Mg4SiN4 (P2_1/m, no. 11) by ML-HSE06 → electronic part of the relative permittivity (ε_el) 4.45
Pt2Sr3RaBr16 (Pnma, no. 62) by ML-r2SCAN and r2SCAN+rVV10 → electronic part of the relative permittivity (ε_el) 4.39
Si8As3P3Os6 (P212121) by ML-r2SCAN → electronic part of the relative permittivity (ε_el) 16.9
Cu3Th6SiB3Te2S12 (I-42m, no. 121) by ML-r2SCANh → electronic part of the relative permittivity (ε_el) 8.7
CsCl (Fm-3m) by ML-HSE06 → electronic part of the relative permittivity (ε_el) 2.36
Pb2BaF12 (P-1, no. 2) by ML-HSE06 → electronic part of the relative permittivity (ε_el) 2.50
HfH2Te (R-3m, no. 166) by ML-r2SCAN → electronic contribution to the dielectric constant from r2SCAN 16.0
Co2MgF6 (P-31m, no. 162) by ML-r2SCAN+U and HSE06 → electronic part of the relative permittivity (ε_el) 2.23